These calculated values have been blurred a little, so none is exact

crystal & case & functional & energy barrier for migration along [1 0 0] [eV] \\
\hline
polar orthorhombic hafnium oxide & H interstitial migration, 1- charge state & approximate r2SCAN & 0.67 \\